P63mc ZnO(10-10) on P4/nmm SrHCl(001) by ML-r2SCAN+rVV10 with HSE06 band edges → band offset VBM(ZnO) − VBM(SrHCl) 0.0 eV
Immm Li2PdO2(011) on Pnna GeAsSe(001) by ML-r2SCAN+rVV10 with HSE06 band edges → band offset VBM(Li$_{2}$PdO$_{2}$) − VBM(GeAsSe) 0.6 eV
orthorhombic molybdenum trioxide (100)/tetragonal Cu$_{2}$HgSiTe$_{4}$(110) by ML-r2SCAN+rVV10 with HSE06 band edges → band offset VBM(MoO$_{3}$) − VBM(Cu$_{2}$HgSiTe$_{4}$) -2.8 eV
rhombohedral Sb$_{2}$TeSe$_{2}$(0001)/tetragonal copper zinc germanium sulfide (103) by ML-r2SCAN+rVV10 with HSE06 band edges → band offset VBM(Sb$_{2}$TeSe$_{2}$) − VBM(Cu$_{2}$ZnGeS$_{4}$) 0.2 eV